Machine-learning estimates, not calculations

At the ML-HSE06 level, a Ta–Ti defect pair (Ta_Hf–Ti_Hf) in ferroelectric orthorhombic HfO2 (remark: shallow levels aren't counted) shows an acceptor level (0/-1) above Ev of 4.82 eV. At the ML-predicted HSE06 level, Pt on C's site next to S on C's site in 4H-SiC [P63mc] (remark: shallow levels aren't counted) shows a donor level (+1/0) above Ev of 2.07 eV.